Machine-learning estimates, not calculations

When the Pt3Ge2(001)/PdHg(110) interface is calculated with surrogate r²SCAN+rVV10, the ideal work of separation is 1.72 J/m².
When the Pt2Si(101)/Bi2Ti4O11(100) interface is calculated with surrogate r²SCAN+rVV10 (remark: this method failed a lab check: work of separation), the ideal work of separation is 0.4 J/m².
When a Ta(110) coating on CaO(110) is calculated with surrogate r²SCAN+rVV10 (remark: this method failed a lab check: a work of adhesion's change between two substrates), the ideal work of separation is 1.94 J/m².
When the MgS(100)/WO3(001) interface is calculated with surrogate r²SCAN+rVV10, the ideal work of separation is 0.55 J/m².
When Pm-3m RuAl(100) on Fd-3m PrMg2(111) is calculated with surrogate r²SCAN+rVV10, the ideal work of separation is 4.36 J/m².
We ran surrogate r²SCAN+rVV10 on the RbLaSe2(10-14)/Na4OI2(001) interface and found that its ideal work of separation is 0.43 J/m².
When a Zn(0001) coating on BaO-terminated BaSnO3(001) is calculated with surrogate r²SCAN+rVV10 (remark: this method failed a lab check: a work of adhesion's change between two substrates), the ideal work of separation is 0.86 J/m².
When the Sc2S3(001)/AlSb(110) interface is calculated with surrogate r²SCAN+rVV10, the ideal work of separation is 0.59 J/m².